Surrogate-model predictions

formula, method, remark, result
Be(0001)/SrMoO4(001) (scheelite structure) stack, ML-estimated r2SCAN+rVV10, this method failed a lab check: a work of adhesion's change between two substrates, reversible work per unit area to separate the interface into two free surfaces 0.5 J/m2
tetragonal Ti5Se4(110)/trigonal CaCd2As2(10-11) interface, ML-estimated r2SCAN+rVV10, this method failed a lab check: work of separation, work per unit area to separate the interface into two free surfaces 0.6 J/m2
cubic LaNi2(111)/cubic MgPd(111) interface, ML-estimated r2SCAN+rVV10, -, work per unit area to separate the interface into two free surfaces 2.4 J/m2
orthorhombic PdF4(100)/orthorhombic Si2N2O(100) interface, ML-estimated r2SCAN+rVV10, -, work per unit area to separate the interface into two free surfaces 3.4 J/m2
cubic CdTe(110)/tetragonal YVO4(100) interface, ML-estimated r2SCAN+rVV10, -, work per unit area to separate the interface into two free surfaces 0.5 J/m2
Cu(111) on CaWO4(001) (scheelite structure), ML-estimated r2SCAN+rVV10, this method failed a lab check: a work of adhesion's change between two substrates, reversible work per unit area to separate the interface into two free surfaces 0.5 J/m2
tetragonal AgGaTe2(103)/hexagonal CuScO2(10-10) interface, ML-estimated r2SCAN+rVV10, -, work per unit area to separate the interface into two free surfaces 0.6 J/m2
cubic ZrMo2(110)/rhombohedral Sr3V2O8(01-12) interface, ML-estimated r2SCAN+rVV10, this method failed a lab check: work of separation, work per unit area to separate the interface into two free surfaces 1.7 J/m2
cubic YZn(100)/cubic Cr3Si(100) interface, ML-estimated r2SCAN+rVV10, -, work per unit area to separate the interface into two free surfaces 3.4 J/m2
cubic La(111)/cubic Au(111) interface, ML-estimated r2SCAN+rVV10, -, work per unit area to separate the interface into two free surfaces 3 J/m2
rhombohedral LaCuO3(01-12)/cubic Cu3NbS4(100) interface, ML-estimated r2SCAN+rVV10, this method failed a lab check: work of separation, work per unit area to separate the interface into two free surfaces 1.1 J/m2
tetragonal CuAu(110)/orthorhombic Pt2Ge3(001) interface, ML-estimated r2SCAN+rVV10, -, work per unit area to separate the interface into two free surfaces 2.3 J/m2
Pnma CoB(210) on Pnma CaH2(011), ML-estimated r2SCAN+rVV10, this method failed a lab check: work of separation, work per unit area to separate the interface into two free surfaces 1.7 J/m2
cubic Ag(110)/cubic BeSe(110) interface, ML-estimated r2SCAN+rVV10, this method failed a lab check: work of separation, work per unit area to separate the interface into two free surfaces 0.7 J/m2
cubic Co2MnSi(111)/monoclinic ZnWO4(110) interface, ML-estimated r2SCAN+rVV10, this method failed a lab check: work of separation, work per unit area to separate the interface into two free surfaces 2.2 J/m2
cubic Na(100)/orthorhombic OsSb2(110) interface, ML-estimated r2SCAN+rVV10, this method failed a lab check: work of separation, work per unit area to separate the interface into two free surfaces 1.2 J/m2